# Surrogate-model predictions for real and hypothetical materials (not calculations)

When rhombohedral Y8P3AsS3 (R-3m) is calculated with ML-r²SCAN, the interband ε2 (2 eV) is 3.74. We ran ML-r²SCAN on tetragonal SrZn6In8FePd3 (I4/mmm) and found that its interband ε2 (2 eV) is 26.0. We ran ML-r2SCAN+rVV10 on monoclinic Nb3CrAgS8 (C2/m) and found that its interband ε2 (2 eV) is 6.13. When hexagonal Ni14PtBi (P-6m2) is calculated with ML-r²SCAN, the interband ε2 (2 eV) is 21.4. When cubic Sr5Al20Zn6Sb4 (Fm-3m) is calculated with ML-r²SCAN, the interband ε2 (2 eV) is 30.6. When orthorhombic Al3Fe2Cu3W (Pmn2_1) is calculated with ML-r²SCAN, the interband ε2 (2 eV) is 23.5. We ran ML-r²SCAN on orthorhombic Mg6Se5As (Pmm2) and found that its interband ε2 (2 eV) is 0.386. When SrLa3Rh8 (R3m) is calculated with ML-r²SCAN, the interband ε2 (2 eV) is 19.9. When cubic Ba2Ta15NiRh (Fm-3m) is calculated with ML-r²SCAN, the interband ε2 (2 eV) is 24.3. When rhombohedral Sr2Zn6InSi (R-3m) is calculated with ML-r²SCAN, the interband ε2 (2 eV) is 20.9. When orthorhombic La4Sc3Zn2P9Rh14 (Cmcm) is calculated with ML-r²SCAN, the interband ε2 (2 eV) is 18.5. When tetragonal BaAuIn5 (P4/mmm) is calculated with ML-r²SCAN, the interband ε2 (2 eV) is 18.1. We ran ML-r²SCAN on orthorhombic Ho2ZrScAg2 (Fmm2) and found that its interband ε2 (2 eV) is 16.2. When rhombohedral La15Y2Mg3N4 (R3m) is calculated with ML-r²SCAN, the interband ε2 (2 eV) is 14.2. When cubic YTi4Ag (F-43m) is calculated with ML-r²SCAN, the interband ε2 (2 eV) is 20.3. When monoclinic Ho3Pd4Si2 (C2/m) is calculated with ML-r²SCAN, the interband ε2 (2 eV) is 13.4.